These calculated values have been blurred a little, so none is exact

Q: What does approximate HSE06 give for the O monovacancy as a nearest neighbour of the W_Hf substitutional defect in Hf0.5Zr0.5O2 in hafnia's polar orthorhombic form, with Hf and Zr in alternate (001) planes?
A: The complex binding energy for total charge -2 is 1.44 eV.

Task: estimate the approximate HSE06 result for P at a Si site beside F replacing a C atom in 4H-SiC in P63mc.
Answer: position of the +3/+2 level above the VBM 0.18 eV

Task: estimate the approximate HSE06 result for an empty Mo lattice site and interstitial H on neighbouring sites in 2H-MoS2 in P63/mmc (remark: v_Mo–H_i(-3) may not be converged).
Answer: ε(-2/-3) − E_V 1.22 eV

Q: What does approximate HSE06 give for the C_O-V_O complex in monoclinic HfO2 (remark: C_O–v_O(+6) may not be converged)?
A: The transition level above valence band (+6/+4) is 2.43 eV.

Task: estimate the approximate HSE06 result for the K interstitial adjacent to Al substituting for Si in α-quartz SiO2.
Answer: neutral-state association energy 7.3 eV

Task: estimate the approximate HSE06 result for the nearest-neighbour pair of Ti at a site normally held by Al and a single Zn atom replacing Al in sapphire (Al2O3).
Answer: equilibrium binding energy at mid-gap 0.85 eV

Task: estimate the approximate HSE06 result for a Li_Al substitution next to Zn substituting for Al in wurtzite AlN.
Answer: energy of the +1/0 transition above the valence band top 0.03 eV

Q: What does approximate HSE06 give for a complex of Ge occupying one Ga site and one Li atom in place of a host Ga atom at nearest-neighbour separation in wurtzite GaN in P63mc?
A: The binding energy (positive if they attract) (Fermi level at mid-gap) is 1.24 eV.

Q: What does approximate HSE06 give for one Si atom in place of a host Ge atom and the N-on-O substitution on neighbouring sites in quartz-type GeO2 (remark: the host may rearrange around N_O–Si_Ge(+2); the host may rearrange around N_O(+2))?
A: The binding energy of the +2 complex is -0.6 eV.

Task: estimate the approximate HSE06 result for B on the Ga sublattice immediately neighbouring a vacancy on the As sublattice in zinc-blende GaAs in F-43m (remark: the host may rearrange around B_Ga–v_As(-1); B_Ga–v_As can rearrange into a lower defect).
Answer: +1/-1 ionization level above the VBM 0.89 eV

Task: estimate the approximate HSE06 result for the B_Si-P_Ge complex in SiGe, ordered as zinc blende (the real alloy is random) (remark: B_Si–P_Ge(0) can rearrange into a lower defect; B_Si(-1) can rearrange into a lower defect).
Answer: binding energy associated with B_Si(-1) + P_Ge(+1) → B_Si–P_Ge(0) 0.47 eV

Q: What does approximate HSE06 give for substitutional Be on the Ga sublattice next to a Ca_Ga substitution in β-Ga2O3?
A: The thermodynamic -1/-2 level above the valence band is 1.64 eV.